Estimates, from a fitted model

# ML-estimated elastic modulus [GPa]; ML-estimated heat of formation [eV/atom]; ML-estimated highest phonon frequency [cm⁻¹]; ML-estimated atomic volume [Å^3]; ML-estimated Debye temperature [K]
Tm3Si3Co | 171 -0.84 380 18.9 353
TiAl1.576B0.394 | 230 -0.55 577 14.6 652
LaHo2TaSi2O11 | 170 -3.54 1042 12.9 440
LiPd4 | 127 -0.19 272 14.4 288
WAl11.95Sb0.05 | 134 -0.11 360 16.8 436
Sr0.94Mn0.81Te1.13S0.04O6 | 121 -1.97 753 13.5 399
Yb2SrSm2O7 | 174 -3.68 643 14.3 398
TbSiIr4 | 269 -0.70 352 16.1 301
Sn2CS | 64 -0.03 742 20 222
Sr0.92Eu0.08 | 13.8 -0.02 117 55 134
Cs0.3TiCo0.7Sb (No. 216) | 87 -0.54 316 22 246
H6SN4 | 16.0 0.06 3315 9.5 292
Ta0.3Ti0.7C | 510 -0.96 694 10.6 757
ScSiMn | 175 -0.68 371 16.1 473
TiPd2 | 150 -0.58 225 15.1 298
HfZrTaTiOsC5 | 415 -0.75 740 11.4 547
Ta0.85V0.15C | 514 -0.69 722 10.8 603
NbGeAu | 159 -0.27 254 16.6 274
Ga0.09Cu2Ge0.91Se3 | 55 -0.31 287 22 240
EuGd2 (No. 194) | 35.1 -0.05 112 39 145
(CH4)2BiCl6 | 11.7 -0.52 2618 16.5 170
AlBTa (No. 63) | 345 -0.53 709 12.2 514
Hf0.6Ru0.4P2O7 | 85 -2.59 1285 13.4 412